## Cc Cu2GeS3(010) on C2/m Gd3BiO3(100)
ML-r2SCAN+rVV10 results
remark: this method failed a lab check
work of separation: 1.25 J m-2

## GeSb₂Te₄(0001) [R-3m] on ZnSiO₃(100) [C2/c]
ML-r2SCAN+rVV10 with HSE06 band edges results
valence band offset ΔEv (positive if lower in ZnSiO₃): 2.34 eV

## NaTaO3/CaTi0.75Ge0.25O3 on SrHf0.25Ti0.75O3(001)
an ML model of a dielectric-dependent hybrid with spin–orbit coupling results
remark: this method failed a lab check
valence band offset ΔEv (positive if lower in CaTi₀.₇₅Ge₀.₂₅O₃): -0.21 eV

## Cr2FeN3 in P63/mmc, (0001) surface
ML-RPBE results
O adsorption energy (RPBE): 0.67 eV

## GaAs₁₋ₓSbₓ (x = 0.5)/In₀.₂₅Ga₀.₇₅As₀.₁₂₅P₀.₈₇₅ heterostructure on GaAs(001)
ML-HSE06 with spin–orbit coupling results
remark: this method failed a lab check
conduction band offset ΔEc (positive if lower in GaAs₀.₅Sb₀.₅): 0.06 eV

## Br1 Ga3 O10 Ra3 in Pnnm
ML-r²SCAN results
effective mass of a hole (m*h): 8.3 m₀

## amorphous 37B₂O₃·43.8SiO₂·19.2GeO₂
ML-r2SCAN+rVV10 results
remark: a learned potential made the glass
mass density ρm: 2.25 g/cm^3

## F6 Na1 Rb2 Ti1 in Immm
ML-HSE06 results
ε_inf: 2.09

## amorphous Ta45As37Mg11Ti7 oxynitride with 31% N
ML-r²SCAN results
remark: a learned potential made the glass
estimated energy gap including band tails: 2.37 eV

## NiAl(110)–monolayer SnSe₂ interface
ML-r2SCAN+rVV10 with HSE06 band edges results
remark: this method failed a lab check
ΦBn: 0.36 eV

## amorphous Sn34Ag66
ML-r²SCAN results
remark: a learned potential made the glass
total dielectric constant (electronic + ionic): 21.0

## a-Mo₅₈Ni₄₂
ML-r²SCAN results
remark: a learned potential made the glass; the modulus is about 15% above a fully relaxed glass's
Young's modulus: 164 GPa

## Br1 Ce1 S1 in P2₁/c
ML-r2SCAN+rVV10 results
formation enthalpy: -2.32 eV per atom

## Cu3 F8 Li2 in C2/m
ML-HSE06 results
ε_inf: 2.21

## PtGa2 on AlN(10-10)
ML-r²SCAN results
areal energy density of the interface: 2.00 J m-2

## Dy2 O4 Pb1 in Pnma
ML-HSE06 results
remark: 4f levels left out
estimated band gap Eg: 3.82 eV